Estimates from a network trained on simulations

| Compound | Method | Remark | Predicted band gap excluding tail states [eV] |
|---|---|---|---|
| a-Ga₃₀Ge₂₅Te₁₁Se₃₄ | ML-HSE06 | a learned potential made the glass | 1.92 |